Crystal; Symmetry; Theory; Highest plasma frequency [eV]
CaRu2AsGe; I4mm; ML-r²SCAN; 4.3
LaPdGa; P-62m; ML-r²SCAN; 3.8
Ru3Fe3Si8; Pmm2; ML-r²SCAN; 3.0
La2PtCuBi4; Amm2; ML-r²SCAN; 4.2
MnIr2Pt; P4/mmm; ML-r²SCAN; 5.7
RuAl2Sn4; Cmcm; ML-r²SCAN; 4.7
Ho2CoIr; P4/mmm; ML-r²SCAN; 3.7
Li2Sn2Bi3P3; R3m; ML-r²SCAN; 1.5